Estimated by a model fitted to DFT

According to ML-predicted r2SCAN+rVV10, RuAl(110) bonded to RuO2(110) (remark: this method has passed no lab check, and failed one on pairs that react) has a work of separation (WoS) of 3.24 J m-2.
At the ML-predicted r2SCAN+rVV10 level, a Fm-3m Au(111)/P-62m Pt2Ge(11-21) stack shows a work of interfacial separation of 2.22 J m-2.
At the ML-predicted r2SCAN+rVV10 level, Pnma Co2Si(101) on P63/mmc Hf(0001) shows a work of interfacial separation of 5.28 J m-2.
At the ML-predicted r2SCAN+rVV10 level, Fm-3m Co2FeAl(110) on Pnma SrHfO3(010) (remark: this method failed a lab check: work of separation) shows a work of interfacial separation of 1.29 J m-2.
At the ML-predicted r2SCAN+rVV10 level, Pm-3n Nb3Sn(100) on Fm-3m Pd(110) shows a work of interfacial separation of 5.01 J m-2.
At the ML-predicted r2SCAN+rVV10 level, a Fd-3m Fe3O4(100)/Pnma PdSi(101) stack shows a work of interfacial separation of 1.67 J m-2.
According to ML-predicted r2SCAN+rVV10, P63/mmc Co(10-10) on P21/c Co2Al9(101) has a work of interfacial separation of 3.82 J m-2.
According to ML-predicted r2SCAN+rVV10, a Pm-3m BaNbO3(110)/Fm-3m Rh(110) stack has a work of interfacial separation of 2.04 J m-2.
According to ML-predicted r2SCAN+rVV10, Fe(110) on B-ended ZrB2(0001) (aluminium diboride structure) (remark: this method has passed no lab check, and failed one on pairs that react) has a work of separation (WoS) of 5.28 J m-2.
At the ML-predicted r2SCAN+rVV10 level, Sr(111) bonded to BeO(11−20) (remark: this method failed a lab check: a work of adhesion's change between two substrates) shows a work of separation (WoS) of 0.45 J m-2.
According to ML-predicted r2SCAN+rVV10, a Fd-3m YRh2(110)/Pa-3 PdAs2(110) stack has a work of interfacial separation of 3.02 J m-2.
At the ML-predicted r2SCAN+rVV10 level, a Pm-3n W(100)/P63/mmc Tm(10-10) stack shows a work of interfacial separation of 3.86 J m-2.
According to ML-predicted r2SCAN+rVV10, Al(111) bonded to KMgF3(110) (remark: this method failed a lab check: a work of adhesion's change between two substrates) has a work of separation (WoS) of 0.5 J m-2.
At the ML-predicted r2SCAN+rVV10 level, an Ibam Ba2ZnAs2(110)/I-42d CuGaSe2(101) stack shows a work of interfacial separation of 0.82 J m-2.
At the ML-predicted r2SCAN+rVV10 level, a P4/mmm Sr2Nb5O9(001)/Pm-3m LaPd3(100) stack shows a work of interfacial separation of 2.64 J m-2.
At the ML-predicted r2SCAN+rVV10 level, P63/mmc PtSb(10-10) on P63/mmc Hf(0001) shows a work of interfacial separation of 3.29 J m-2.
At the ML-predicted r2SCAN+rVV10 level, Cu3Au(111) on V-ended V2AlC(0001) (211 MAX structure) (remark: this method has passed no lab check, and failed one on pairs that react) shows a work of separation (WoS) of 4.08 J m-2.
According to ML-predicted r2SCAN+rVV10, a P213 CoSi(111)/R-3m RbNdO2(0001) stack (remark: this method failed a lab check: work of separation) has a work of interfacial separation of 0.69 J m-2.
At the ML-predicted r2SCAN+rVV10 level, a Pmc21 ScAlN2(110) [wurtzite (10-10)]/R-3m RbNdS2(10-11) stack shows a work of interfacial separation of 0.76 J m-2.
At the ML-predicted r2SCAN+rVV10 level, a P42/mnm MgH2(100)/Pnma SnS(100) stack shows a work of interfacial separation of 0.24 J m-2.
According to ML-predicted r2SCAN+rVV10, a F-43m CdTe(111)B/P-3m1 CaCd2As2(0001) stack has a work of interfacial separation of 0.56 J m-2.
At the ML-predicted r2SCAN+rVV10 level, a P3121 IrGe4(10-10)/P63/mmc GaSe(0001) stack (remark: this method failed a lab check: work of separation) shows a work of interfacial separation of 0.49 J m-2.
At the ML-predicted r2SCAN+rVV10 level, an I41/amd WB(001)/Fm-3m Pd(111) stack shows a work of interfacial separation of 4.4 J m-2.
At the ML-predicted r2SCAN+rVV10 level, Cmcm TiSi2(010) on Fm-3m Na2Te(110) (remark: this method failed a lab check: work of separation) shows a work of interfacial separation of 0.94 J m-2.